Surrogate-model predictions

- cubic HfB₁₂(110) on top of cubic Bi₂Sn₂O₇(110): ML-predicted r²SCAN+rVV10 (remark: this method failed a lab check: work of separation) interfacial work of separation 2.33 J/m2
- Cmcm NiB(010) on F-43m InAs(110): ML-predicted r²SCAN+rVV10 (remark: this method failed a lab check: work of separation) interfacial work of separation 1.21 J/m2